Machine-learning estimates, not calculations

Calculations on Co₂MnSn(100) on a LuMg(100) substrate with surrogate r2SCAN+rVV10 yield a work of interfacial separation of 3.9 J m⁻².

With surrogate r2SCAN+rVV10, we obtain for La(111) bonded to Y-terminated YB₂(112̄1) (remark: this method has passed no lab check, and failed one on pairs that react) a work of separation (WoS) of 1.8 J m⁻².

Calculations on CoSi(111) on a Na(111) substrate with surrogate r2SCAN+rVV10 yield a work of interfacial separation of 1.8 J m⁻².

With surrogate r2SCAN+rVV10, we obtain for VN(100) on a Mg₃NF₃(100) substrate (remark: this method failed a lab check: work of separation) a work of interfacial separation of 2.4 J m⁻².

Calculations on ScAl₃(110) on a ZrGe(001) substrate with surrogate r2SCAN+rVV10 yield a work of interfacial separation of 2.1 J m⁻².

With surrogate r2SCAN+rVV10, we obtain for CaAgP(101̄0) on a Th₂N₂Te(101) substrate a work of interfacial separation of 1.6 J m⁻².

Calculations on Pna21 ZnGeN2(100) on Pm-3m KMgF3(100) with surrogate r2SCAN+rVV10 yield a work of interfacial separation of 0.9 J m⁻².

With surrogate r2SCAN+rVV10, we obtain for I4/mcm V5Si3(100) on Fm-3m TiN(100) a work of interfacial separation of 2.7 J m⁻².

Calculations on Mn₂Au(110) on an YSe(100) substrate with surrogate r2SCAN+rVV10 yield a work of interfacial separation of 1.4 J m⁻².

Calculations on SnO₂(101) on a Ca₃BN₃(110) substrate with surrogate r2SCAN+rVV10 yield a work of interfacial separation of 1.4 J m⁻².

Calculations on P4/mmm NbIr(110) on P63/mmc NbSe2(0001) with surrogate r2SCAN+rVV10 yield a work of interfacial separation of 2.3 J m⁻².

Calculations on P63/mmc BaAgP(0001) on P4/nmm LaCuOSe(100) with surrogate r2SCAN+rVV10 yield a work of interfacial separation of 0.8 J m⁻².

With surrogate r2SCAN+rVV10, we obtain for Pm-3m TiRu(100) on Fm-3m K2PdCl6(100) (remark: this method failed a lab check: work of separation) a work of interfacial separation of 1.2 J m⁻².

With surrogate r2SCAN+rVV10, we obtain for P63/mmc Re(10-10) on Pca21 Bi2MoO6(110) (remark: this method failed a lab check: work of separation) a work of interfacial separation of 2 J m⁻².

Calculations on Nb₅Te₄(100) on a LiI(110) substrate with surrogate r2SCAN+rVV10 (remark: this method failed a lab check: work of separation) yield a work of interfacial separation of 0.3 J m⁻².

With surrogate r2SCAN+rVV10, we obtain for Pm-3n Nb3Pt(110) on C2/m CuAl(001) a work of interfacial separation of 3.8 J m⁻².